compound; symmetry; method; remark; result
3C-SiC(100)–VSi2 interface; -; ML-r2SCAN with HSE06 band edges; this method failed a lab check; electron barrier 0.40 eV
B3LiSe6Sr; Cc; ML-DFT (r2SCAN); -; electronic permittivity 4.60
stack of two TiNbTe4 monolayers; -; ML-r2SCAN+rVV10; this method failed a lab check; work of separation 0.371 J/m²
orthorhombic AlGaN2(010) [wurtzite (10-10)] covered by orthorhombic Ni3B(010); -; ML-r2SCAN+rVV10 with HSE06 band edges; this method failed a lab check; electron barrier 2.12 eV